Estimates from a network trained on simulations for possibly hypothetical materials

ML-r2SCAN+rVV10 with HSE06 band edges run on W(110) on Li2CO3(001) (zabuyelite structure) finished: φBn = 3.71 eV
ML-r2SCAN+rVV10 with HSE06 band edges run on LaOBr(001)–Sb(0001) interface finished: φBn = 1.75 eV